According to ML-r²SCAN, amorphous 50ZrO2-50SrO (mol%) (remark: a learned potential made the glass) has a static k value of 17.